Neural-network predictions for materials that may not exist (not simulated directly).

Q: What does ML-r2SCAN+rVV10 give for the Rb2O(110) (Fm-3m)/MgRh2O4(111) (Fd-3m) interface (remark: this method failed a lab check)?
A: The interface separation energy is 2.2 J m⁻².

Task: estimate the ML-r2SCAN and r2SCAN+rVV10 result for Cd1 Cl6 Rb4 (R-3c, #167).
Answer: optical dielectric constant 2.6